Estimates, from a fitted model

For each compound: ML-estimated band gap [eV]; ML-estimated static relative permittivity
LaTaTi0.8Sn0.2Bi2O9 (Pbam) = 3.3 127
CsBaPSe4 = 2.9 9.3
Cu1.9Bi0.1O = 2.2 8.6
NaDy2NbS2O10 = 3.7 12.1
Gd3AlS6 = 2.9 15.7
CoB4Te7 = 1.1 13.2
Sr3.3Ca0.7Ti3O10 = 3.3 194
La0.15Sm1.85MnNiO6 = 1.6 18.2
Zn4Al5.75Y0.25O13 = 5.7 8.9
K2SrP2S6 = 3.9 8.2
GaHgInSe4 (I-4) = 1.7 12.7
Nb3S8 = 0.9 12.4
Cs2NaBiCl5.8Br0.2 = 3.2 10.8
Al0.85In0.15As0.8Sb0.2 = 1.7 11.5
K1.6Rb0.4TiTeO6 (Pnn2) = 3.2 19.3
Cs3Gd0.95Cl0.05As2S8 = 2.4 9.3
BaYAgS3 = 2.6 13.7
Pb4SeO6 = 3.1 20.0
C0.6Ge0.4 = 2.8 9.7
K2Sr(WO3)2 = 0.9 17.8
AgYS2 = 2.6 14.1
Te0.73GaSe0.27 = 1.6 10.6
LaS3Sb = 1.7 28.0
GeSb = 0.63 20.5
BAs0.94Sb0.06 = 1.7 9.7
CrSb7Cl2F16 = 3.0 12.4
K3Tb0.15Dy0.85Si2O7 = 5.8 8.2
Ag2ZnGeS4 (I-42m) = 2.4 8.6
KP3(TeO6)2 = 4.5 12.7
Na2BiF5 = 4.9 11.1
TiSe1.6S0.4 (Pnma) = 0.17 78
Li0.55Ga0.45Ge0.55S2 = 3.4 8.1